Estimates from a network trained on simulations for materials that may not exist (not first-principles results):

We ran ML-r2SCAN meta-GGA on amorphous HfO2 covered by crystalline Mo3WPb4, with 2 interfacial O atoms per nm² (remark: a learned potential made the glass; this method failed a lab check) and found that its effective metal work function is 4.39 eV.

We ran ML-r2SCAN meta-GGA on a-Nb24.7La5.4O69.9 (remark: a learned potential made the glass) and found that its low-frequency dielectric constant is 23.4.

We ran ML-r²SCAN+rVV10 with HSE06 band edges on the cubic CdSe(100)/TiO2(110) [P42/mnm] heterointerface and found that its barrier height for holes going from the film to the substrate is 2.37 eV.

When the PbSnO3/BiAl0.25Sc0.75O3 heterojunction (substrate: La0.5Bi0.5In0.5Y0.5O3(001)) is calculated with an ML model of a dielectric-dependent hybrid + spin-orbit coupling (remark: this method failed a lab check), the barrier height for electrons going from the first layer to the second layer is 0.43 eV.

We ran ML-r2SCAN meta-GGA on B4CsH16La in Cmcm and found that its mh is 3.9 m₀.

When C4LaN3Zr6 in R3m is calculated with ML-r2SCAN meta-GGA, the formation enthalpy is -1.34 eV per atom.

We ran ML-r2SCAN meta-GGA on GaGe2N2Sn in C2/m and found that its ωp is 3.24 eV.

We ran ML-r2SCAN meta-GGA on amorphous HfO2 covered by BeSc (remark: a learned potential made the glass; this method failed a lab check) and found that its effective metal work function is 3.35 eV.

When TiPdGe deposited on AlGaAs2(001) is calculated with ML-r²SCAN with HSE06 band edges (remark: this method failed a lab check), the electron injection barrier is 0.86 eV.

When amorphous La75Zr17B8 is calculated with ML-r2SCAN meta-GGA (remark: a learned potential made the glass; the modulus is about 15% above a fully relaxed glass's), the Young's modulus (Y) is 29.9 GPa.

We ran ML-r²SCAN+rVV10 with HSE06 band edges on a substitutional silicon impurity at the phosphorus site in HgInPSe in P63/m (remark: further charges may be stable) and found that its E(1−/0) - E_VBM is 0.14 eV.

When In0.6875Al0.25Ga0.0625As0.5625P0.4375/Zn0.0625Cd0.9375S0.9375Se0.0625 on InP(001) is calculated with ML-HSE06 + spin-orbit coupling (remark: this method failed a lab check), the barrier height for electrons going from the first layer to the second layer is -0.30 eV.